Machine-learning estimates, not calculations

formula  theory  work of separation [J/m²]
SnSe(010) (Cmcm) grown on cubic ZnS(100)  estimated r²SCAN+rVV10  0.48